* Ni2Mn2Cr2O9 [P-3c1]: ML-r²SCAN+U ΔE_f -1.87 eV atom⁻¹
* TiIr3 on BAs(001): ML-r²SCAN interfacial energy γ 1.19 J/m2
* Ag3CrBr6 [I2_12_12_1]: ML-r²SCAN shear modulus G 6.1 GPa
* Zr [P63/mmc], dilute Sn solute: ML-r²SCAN E_sol relative to the pure solute element -1.29 eV
* Ta2CrB5 [I-4]: ML-r²SCAN, quasi-harmonic to first order direction-averaged linear expansion coefficient α_L(300 K) computed with the r2SCAN functional 5.4 ppm/K
* amorphous Ca33Te67 (at.%): ML-r²SCAN+rVV10 (remark: a learned potential made the glass) E-modulus 28.5 GPa
* ScTiTaSb4 [Pnma], (112) surface: ML-GGA-PBEsol surface energy γ 0.95 J/m2
* amorphous Al81Zn19 (at.%): ML-r²SCAN (remark: a learned potential made the glass; the modulus is about 15% above a fully relaxed glass's) E-modulus 82 GPa
* Al3Sc(111)/ZnO(10−10): ML-r²SCAN+rVV10 with HSE06 band edges electron barrier height -0.32 eV
* amorphous B66Ca18Al16 oxide: ML-r²SCAN+rVV10 (remark: a learned potential made the glass) E-modulus 57 GPa
* Mg8Si (4 1 1) [I4/mmm]: ML-r²SCAN WF 3.68 eV
* Ho2Re2C3 [C2/m]: ML-r²SCAN plasma frequency ω_p 3.03 eV